| compound | space group | method | result |
|---|---|---|---|
| CaRuIrP2 | #154 | ML-r²SCAN | longitudinal sound speed 5.5 km/s |
| ordered Ga1.5Al3.5Ni | #166 | ML-r²SCAN | absorption of a small sphere in water (400 to 700 nm) 7.9 μm²/μm³ |